monoclinic LaTeO4F (space group No. 12) | ML-DFT-HSE06 | estimated electronic band gap: 5.00 eV
CrWAuSe2O2 (space group P-3m1) | ML-DFT-HSE06 | estimated electronic band gap: 0.09 eV
monoclinic AuLaS2 (space group No. 11) | an ML model of an optimally tuned hybrid with spin-orbit coupling | estimated electronic band gap: 2.22 eV
monoclinic CoAlMgLa5 (space group No. 12) | ML-DFT-HSE06 | estimated electronic band gap: 0.00 eV
triclinic AlTlAs2S5 (space group No. 1) | ML-DFT-HSE06 | estimated electronic band gap: 2.44 eV
monoclinic VFeC2 (space group No. 10) | ML-DFT-HSE06 | estimated electronic band gap: 0.00 eV
Rb3USn2S6 (space group P-1) | ML-DFT-HSE06 | estimated electronic band gap: 1.99 eV
Ga3WN5 (space group Pc) | ML-DFT-HSE06 | estimated electronic band gap: 2.19 eV
triclinic NpCs2Cl3F3 (space group No. 2) | ML-DFT-HSE06 | estimated electronic band gap: 3.81 eV
rhombohedral Y2Si5O13 (space group No. 146) | ML-DD-r2SCANH with spin-orbit coupling | estimated electronic band gap: 9.06 eV
orthorhombic H2ZrO3 (space group No. 19) | ML-DFT-HSE06 | estimated electronic band gap: 6.12 eV
triclinic Cu3GaCdSiSeS5 (space group No. 2) | ML-DD-r2SCANH with spin-orbit coupling | estimated electronic band gap: 2.25 eV